Estimated by a model fitted to DFT

crystal	space group	system	theory	result
monoclinic HfO2	P21/c	Nb_Hf-Ti_Hf pair	estimated HSE06	binding energy (positive if they attract) (Fermi level at the conduction band's bottom) -0.35 eV
silicon	-	Br on Si's site next to S on Si's site	surrogate HSE06	binding energy in the neutral charge state 2.3 eV
zinc-blende SiC	-	complex of Ag at a Si site and a Hf_Si substitution	ML-HSE06	binding energy for all-neutral constituents 0.06 eV